Estimates, from a fitted model

Columns: ML-estimated linear thermal expansion coefficient [10⁻⁶/K]; ML-estimated point of fusion [kelvin]
TaTmO₄ 8.8, 2227
Zn0.986Se0.3775Te0.3775Sb0.259 8.5, 1423
Cu₃Ge₂O₇ 9.9, 1425
IrO₄Si 4.7, 1593
Ti₁.₁₂Ir₀.₉₈P₀.₇₆₅Si₀.₁₃₅ [F-43m] 8.2, 1962
Sc₀.₉₂Hf₀.₀₈Al₃ 15.3, 1661
TaLaGe 9.4, 2006
Al₂SeO₆ 7.1, 1455
Mg₄YB₃O₁₀ 7.5, 1677
PbTi₀.₈V₀.₂O₃ 6.8, 1361
GaCO₃F [P-62c] 14.4, 973
Sn₂SC 12.8, 935
CrBS₃ [R-3c] 9.7, 1354
SmPrO₃ 10.1, 2430
Mg3Sc2Si6O18 3.8, 1832
Zr2SAl [P63/mmc] 9.5, 1985
Al₄GeC₄ 7.4, 1840
Er₀.₄₅Yb₂.₅₅BrO₄ 10.5, 2195
NiKH₃ [Pm-3m] 23.4, 858